Surrogate-model predictions

cobalt(0001) on rutile-type iridium oxide (110) was studied in ML-r2SCAN+rVV10 (remark: this method has passed no lab check, and failed one on pairs that react), where its work of separation (WoS) equals 2.96 J m⁻².

Within ML-r2SCAN+rVV10, a dimolybdenum nitride (001)/barium hydride chloride (101) stack (remark: this method failed a lab check: work of separation) is found to have a work of interfacial separation of 1.15 J m⁻².

a Ti4O5(001)/thallium bromide (110) stack was studied in ML-r2SCAN+rVV10 (remark: this method failed a lab check: work of separation), where its work of interfacial separation equals 0.8 J m⁻².

Ni(001) on CoSi(001) (FeSi structure) was studied in ML-r2SCAN+rVV10 (remark: this method has passed no lab check, and failed one on pairs that react), where its work of separation (WoS) equals 4.12 J m⁻².

Within ML-r2SCAN+rVV10, a Ti3AlN(110)/tin dioxide (100) stack (remark: this method failed a lab check: work of separation) is found to have a work of interfacial separation of 4.74 J m⁻².

I4/m Ti5Se4(110) on Pnma YCuS2(100) was studied in ML-r2SCAN+rVV10 (remark: this method failed a lab check: work of separation), where its work of interfacial separation equals 0.5 J m⁻².

Within ML-r2SCAN+rVV10, a gold(100)/rock-salt niobium nitride (100) stack is found to have a work of interfacial separation of 1.92 J m⁻².

Within ML-r2SCAN+rVV10, a PdCoO2(0001)/Cs2Se3(110) stack (remark: this method failed a lab check: work of separation) is found to have a work of interfacial separation of 1.29 J m⁻².